# Machine-learning estimates for materials that may not exist (not calculations)

According to ML-DFT (r2SCAN), Ba₇Al₄Si₉ (barium aluminum silicide) (space group Fmm2, no. 42) has a heat of formation of -0.47 eV per atom.
According to ML-DFT (r2SCAN), GaAgTeS (space group Cc, no. 9) has a heat of formation of -0.46 eV per atom.
At the ML-DFT (r2SCAN) level, a (0001) slab of CsSc₂Se₃ (cesium scandium selenide) (space group P-3m1, no. 164) shows a work function Φ of 1.87 eV.
According to ML-r²SCAN+rVV10, P63/mmc Zr(0001) on Pm-3m VIr3(100) (remark: this method failed a lab check) has a work of separation (WoS) of 5.97 J/m².
According to ML-r²SCAN+rVV10, a two-layer CrGeTe₃ slab (remark: this method failed a lab check) has a reversible work of separation per unit interface area of 0.286 J/m².
According to ML-r²SCAN+rVV10, tetragonal SnO₂(101) covered by cubic GeTe(110), coincidence cell 3 (remark: this method failed a lab check) has a work of separation (WoS) of 1.06 J/m².
At the ML-hybrid DFT (HSE06) level, H₁₈C₁₅SeBrNO₃ (space group P-1, no. 2) shows an estimated bandgap of 3.91 eV.
At the ML-DFT (r2SCAN) level, Mo in Ti at 600 K shows a grain-boundary segregation free energy ΔG_seg of -0.41 eV.
According to ML-DFT (r2SCAN), amorphous Mg–B–O–N (32.1 at.% Mg, 17.3 at.% B, 36 at.% O and 14.7 at.% N) (remark: a learned potential made the glass) has a zero-frequency dielectric constant of 8.7.
At the ML-r²SCAN+rVV10 level, the (0001) surface of FrBi2AlSe4 (space group R-3m) shows an IP of 2.35 eV.
At the ML model of a dielectric-dependent hybrid + spin-orbit coupling level, BiGaO3/PbTiO3 on LaAl0.5Ga0.5O3(001) (remark: this method failed a lab check) shows an E_v(BiGaO₃) - E_v(PbTiO₃) of -0.25 eV.
At the ML-HSE06, on the structure from r²SCAN level, Bi₂Au₄O₅ (bismuth gold oxide) (space group Pca2₁, no. 29) shows an ε_∞ (HSE06) of 6.94.